Q: What does ML-r²SCAN+rVV10 shifted to the HSE06 gap give for HgBr2 (R-3m)?
A: The refractive index at 589 nm (across c) is 2.3.

Task: estimate the ML-r²SCAN shifted to the HSE06 gap result for trigonal BiGaNpO6 (P-31c).
Answer: refractive index at 589 nm (across c) 2.4